Wherever a method is named below, the value is a machine-learned estimate of what it would give, not a calculation or measurement. Some random noise has been added.

System: the platinum silicide/germanium(111) interface with the carbon interstitial (remark: an idealized interface); functional: ML-estimated DFT (r2SCAN); segregation energy per dopant atom: -1.3 eV.
We consider yttrium dicarbide on germanium(111) with substitutional phosphorus at the interface (remark: an idealized interface), for which the ML-estimated DFT (r2SCAN) dopant segregation energy is about -2.2 eV.
ML-estimated hybrid DFT (HSE06) predicts the interstitial trapping energy (energy before capture minus energy after, neutral charge states throughout) for diamond-cubic Ge (Fd-3m) containing a single hafnium interstitial attached to the Se3V complex to be 2.3 eV.
Next is the platinum/germanium(110) heterointerface hosting the hydrogen interstitial (remark: an idealized interface), where ML-estimated DFT (r2SCAN) puts the solute segregation energy (energy with the dopant at its preferred interface site less that with it in the semiconductor) at -0.8 eV.
The interfacial segregation energy obtained with ML-estimated DFT (r2SCAN) for an extra aluminum atom between lattice sites located at the germanium(111)/Hf2Ga3 (relaxed from COD 1522706) boundary (remark: an idealized interface) is -3.0 eV.
Question: For the platinum(111)/corundum-type alumina(0001) interface with 10.2 atoms of chlorine per square nanometre (remark: this method failed a lab check: a work of adhesion's change between two substrates), what is the work of adhesion (energy per area to part the interface into relaxed surfaces, leaving the impurity where the energy is lower) in ML-estimated r²SCAN+rVV10? Answer: about 0.87 J/m^2.
